Approximate values from a learned model for known or invented materials.

Q: What does ML-DFT (r2SCAN) give for MnBi2S4 (manganese bismuth sulfide) (space group Fd-3m) (remark: without LO-TO splitting)?
A: The top optical phonon is 306 cm⁻¹.